Machine-learning estimates for real and hypothetical materials (not calculations).

We ran ML-RPBE on the (101̄10) face of Hf₃Mg₂C₅ (R3̄m, no. 166) and found that its RPBE ΔE_ads(*H) is -1.09 eV. When the (102) surface of Sr3Zn12Fe3Cu4 (P4/mmm) is calculated with ML-RPBE, the HCOO adsorption energy (RPBE) is -2.42 eV. When the (0001) face of InN (indium nitride) (P3̄m1, no. 164) is calculated with ML-RPBE, the OOH adsorption energy (RPBE) is 3.95 eV. We ran ML-RPBE on the (110) surface of Cs2NiPd29S4 (Pn-3m) and found that its CO adsorption energy (RPBE) is -1.73 eV.